Surrogate-model predictions

Calculations on the nearest-neighbour pair of one Al atom in place of a host Ga atom and Co at an interstitial site in β-Ga2O3 with surrogate HSE06 (remark: shallow levels aren't counted) yield a ε(+2/+1) above the valence band maximum of 2.54 eV.

Calculations on a complex of one Ca atom in place of a host C atom and substitutional Mg on the Si site at nearest-neighbour separation in 4H-SiC (P63mc) with ML-estimated HSE06 (remark: shallow levels aren't counted) yield a transition level above valence band (-2/-3) of 3.09 eV.

Calculations on the nearest-neighbour configuration of F at an interstitial site and an interstitial Fe atom in diamond with ML-HSE06 (remark: shallow levels aren't counted) yield a ε(+1/0) above the valence band maximum of 1.77 eV.

With ML-predicted HSE06, we obtain for B on Sn's site next to Li on Sn's site in rutile SnO2 (P42/mnm) (remark: shallow levels aren't counted) a transition level above valence band (-2/-3) of 2.01 eV.

Calculations on a single Te atom replacing O adjacent to interstitial K in rock-salt MgO with ML-estimated HSE06 (remark: shallow levels aren't counted) yield a (+3/+2) level measured from the valence band maximum of 0.95 eV.

With ML-estimated HSE06 hybrid DFT, we obtain for a complex of the vanadium interstitial and the vanadium interstitial in monoclinic ZrO$_{2}$ (P2$_{1}$/c) (remark: shallow levels aren't counted) a transition level above valence band (+2/+1) of 3.83 eV.

Calculations on the Se_S substitutional defect in the first coordination shell of Y occupying one Mo site in 2H-MoS2 (P63/mmc) with surrogate HSE06 (remark: shallow levels aren't counted) yield an energy of the -1/-2 transition above the valence band top of 0.69 eV.

Calculations on Ti on Zn's site next to interstitial Ni in zincite (ZnO) with estimated HSE06 (remark: shallow levels aren't counted) yield a +2/+1 level relative to the VBM of 2.15 eV.